1. TiAu3 (Pmmn): ML-r²SCAN (remark: without LO-TO splitting) ω_max(Γ) 202 1/cm
2. Nb3Au/AlN (0001): ML-r2SCAN with HSE06 band edges (remark: this method failed a lab check) φBn 2.49 eV
3. Ni7Ga2O10 (Cm): ML-HSE06, on the structure from r2SCAN+U high-frequency dielectric constant 4.49
4. KNbO3/BaZrO3 heterojunction, strained to KTaO3 (001): an ML model of a dielectric-dependent hybrid with spin–orbit coupling (remark: this method failed a lab check) VBO (KNbO3 relative to BaZrO3) 0.27 eV
5. amorphous Si0.37Sb0.16Se0.47: ML-r2SCAN+D3 (remark: a learned potential made the glass) predicted band gap (tail states excluded) 1.64 eV
6. crystalline Ta3MoC4 on amorphous ZrO2: ML-r²SCAN (remark: a learned potential made the glass; this method failed a lab check) effective work function 3.98 eV
7. BeRhSe2Br (Pnma): ML-r2SCAN+rVV10 hole effective mass 1.44 m_0
8. AgMg (110) deposited on corundum-type Ga2O3 (0001): ML-r2SCAN+rVV10 (remark: this method failed a lab check) W_sep 1.77 J m-2